Estimated by a model fitted to DFT

Pm-3m SrMnO3(100) on Fm-3m LiF(100) | estimated r²SCAN+rVV10 | separation work: 1.1 J/m²
MgCu2-type HfMo₂(111) grown on rhombohedral B₆P(011̄2) | estimated r²SCAN+rVV10 (remark: this method failed a lab check: work of separation) | separation work: 4.6 J/m²
hexagonal AlB₂(0001) grown on trigonal MgI₂(0001) | estimated r²SCAN+rVV10 (remark: this method failed a lab check: work of separation) | separation work: 0.3 J/m²
I4/mmm La2BiO2(101) on Pmc21 AlInN2(100) [wurtzite (11-20)] | estimated r²SCAN+rVV10 (remark: this method failed a lab check: work of separation) | separation work: 1.8 J/m²
monoclinic Hf₂Te(001) grown on trigonal AgScSe₂(101̄4) | estimated r²SCAN+rVV10 (remark: this method failed a lab check: work of separation) | separation work: 1 J/m²
Fm-3m AcH2(111) on F-43m GaAs(111)B | estimated r²SCAN+rVV10 (remark: this method failed a lab check: work of separation) | separation work: 1.8 J/m²
Pmmn Cu3Ge(100) on R-3m SrCN2(11-20) | estimated r²SCAN+rVV10 (remark: this method failed a lab check: work of separation) | separation work: 0.8 J/m²
FeB-type TiB(101) grown on tetragonal SrS₂(100) | estimated r²SCAN+rVV10 (remark: this method failed a lab check: work of separation) | separation work: 3.9 J/m²